These calculated values have been blurred a little, so none is exact.

For reference, the approximate r2SCAN meta-GGA transition level above valence band (0/-1) for the niobium–yttrium complex (Nb_Hf–Y_Hf) in monoclinic HfO₂ (P2₁/c, No. 14) is about 3.53 eV.
If you need the electron barrier for the V₃Pd–Si(110) interface (remark: this method failed its lab check), approximate r2SCAN with HSE06 band edges gives about 0.48 eV.
With exchange and correlation described by approximate r2SCAN with HSE06 band edges, the hole barrier for Ag on InP(001) (remark: this method failed a lab check: a barrier's change between two contacts on one III–V crystal; this method failed a lab check: a barrier's change between two nitrides or other such compounds on Si or Ge) is 0.62 eV.
Estimated binding energy (positive if they attract) (C_Ga(+1) + v_Ga(-2) → C_Ga–v_Ga(-1)) for the carbon–vacancy complex (C_Ga–v_Ga) in GaN (approximate r2SCAN meta-GGA): about 1.9 eV.
The value we adopt for the approximate r2SCAN meta-GGA free energy of segregation to grain boundaries of the W host with Sc solute at T = 550 K is -0.76 eV.
The approximate r2SCAN meta-GGA data give the migration barrier (in all three dimensions) for migration of the oxygen interstitial in Ni as about 0.58 eV.
Approximate r2SCAN+rVV10 with HSE06 band edges puts the electron barrier from the lower sheet into the upper for monolayer In2Se3-tet stacked on monolayer MoSi₂N₄ at about -0.54 eV.
Applied to a rock-salt KH(100)/orthorhombic AlInN₂(100) [wurtzite (11-20)] stack, approximate r2SCAN+rVV10 with HSE06 band edges gives the conduction offset (film less substrate) as -0.58 eV.
